Approximate values from a learned model for real and hypothetical materials (not first-principles results).

ML-HSE06, of the electrons alone, at long wavelengths predicts that rhombohedral Ir₃O₁₂Rh₅ (R3) has a n of 3.04.

ML-HSE06 gives tetragonal Cu₂O₁₀UV₂ (I4₁/amd) a n of 1.99.

ML-HSE06 gives orthorhombic GeNiO₃ (Pbca) a n of 1.91.

ML-r2SCAN+U and HSE06 gives Y2SbO5 (C2/c) a n of 2.03.

ML-r2SCAN and r2SCAN+rVV10 gives monoclinic In₃La₂Te₆Y (C2/m) a n of 3.20.

ML-r2SCAN and r2SCAN+rVV10 predicts that hexagonal Hg₃Mo₃O₄Se₅ (P6̄m2) has a n of 3.25.

ML-r2SCAN and r2SCAN+rVV10 predicts that Na3SmBr6 (R-3) has a n of 1.70.

ML-HSE06 predicts that HgGeS3 (P-4m2) has a n of 2.44.

ML-r2SCAN+U and HSE06 predicts that triclinic CuMnO₇P₂ (P1) has a n of 1.77.

ML-r2SCAN gives tetragonal Ca₂ClO₃Sc (P4/nmm) a n of 1.89.

ML-HSE06 gives monoclinic AgCrCsO₄ (P2₁/c) a n of 1.82.

ML-HSE06 gives orthorhombic AsKO₃Rb₂ (Pmmn) a n of 1.636.

ML-HSE06 predicts that monoclinic B₂O₈Ru (C2/c) has a n of 1.87.

ML-HSE06, of the electrons alone, at long wavelengths predicts that monoclinic AlHfHg₆Lu₃O₁₄ (C2) has a n of 2.08.

ML-r2SCAN+U and HSE06 predicts that Rb2YNp3O12 (P-1) has a n of 1.89.

ML-HSE06 gives monoclinic Cu₂O₈Pd₃ (C2/m) a n of 2.73.